Surrogate-model predictions (not simulated directly)

Calculations on MoAcAsO (#129) with ML-DFT-r2SCAN yield a formation energy of -1.9 eV/atom.
With ML-DFT-r2SCAN, we obtain for LaSr3N4 (#31) a formation energy of -0.8 eV/atom.
Calculations on Y3Sb2Se (P-3m1) with ML-r²SCAN+rVV10 yield a formation energy of -1.6 eV/atom.
With ML-DFT-r2SCAN, we obtain for CuScCaO3 (#14) a formation energy of -2.8 eV/atom.
With ML-DFT-r2SCAN, we obtain for Ba2Ir3CuGa4 (P-4m2) a formation energy of -0.5 eV/atom.
Calculations on Zr3LiTe6 (#164) with ML-r²SCAN+rVV10 yield a formation energy of -1.1 eV/atom.
Calculations on Sn4TeS7 (#156) with ML-r²SCAN+rVV10 yield a formation energy of -0.4 eV/atom.
With ML-r²SCAN+rVV10, we obtain for Bi2PdCo (#164) a formation energy of 0.0 eV/atom.
With ML-r²SCAN+rVV10, we obtain for LiAlO2 (I-42d) a formation energy of -3.0 eV/atom.
Calculations on Bi5Pt2La5 (#164) with ML-DFT-r2SCAN yield a formation energy of -1.1 eV/atom.
With ML-r²SCAN+rVV10, we obtain for GaAgGe2P4 (#82) a formation energy of -0.1 eV/atom.
With ML-DFT-r2SCAN, we obtain for Pb2Pd5 (#12) a formation energy of -0.3 eV/atom.